Machine-learning estimates for known or invented materials (not simulated directly):

ML-r2SCAN meta-GGA run on Ta4AuAlC2 in P-6m2, (0001)-oriented surface finished: γ_surf = 2.05 J m⁻²